Q: What does ML-DFT (r2SCAN) give for LiBe4P3 (Cmcm, No. 63)?
A: The ΔHf is -0.42 eV/atom.

Task: estimate the ML-DFT (r2SCAN) result for UIrMn2 (P4/nmm, No. 129).
Answer: ΔHf -0.37 eV/atom

Task: estimate the ML-r2SCAN+D4 result for Y2IrAlH12 (I-42d).
Answer: ΔHf -0.45 eV/atom

Q: What does ML-HSEsol give for SrHg15Zn8Se16S8 (P1, No. 1)?
A: The ΔHf is -0.52 eV/atom.

Q: What does ML-r2SCAN+U give for CaSn2F6 (C2/c)?
A: The ΔHf is -3.01 eV/atom.

Task: estimate the ML-r2SCAN+rVV10 result for La6AsO12 (R-3, No. 148).
Answer: ΔHf -3.17 eV/atom

Q: What does ML-r2SCAN+D4 give for Ba5Y2Bi2F22 (P4/mbm, No. 127)?
A: The ΔHf is -3.82 eV/atom.

Q: What does ML-r2SCAN+U give for Sr3Ga6Fe2Ge3O21 (P21)?
A: The ΔHf is -2.28 eV/atom.

Task: estimate the ML-HSE06+D3 result for LiPH2S2 (C2/m, No. 12).
Answer: ΔHf -0.52 eV/atom

Task: estimate the ML-DFT (r2SCAN) result for LiTlCa2O4 (P312, No. 149).
Answer: ΔHf -2.23 eV/atom

Task: estimate the ML-DFT (r2SCAN) result for Nd4YRu3O12 (P3m1, No. 156).
Answer: ΔHf -2.71 eV/atom

Q: What does ML-r2SCAN+rVV10 give for Rh2Au3Cu3 (P4/mmm, No. 123)?
A: The ΔHf is 0.02 eV/atom.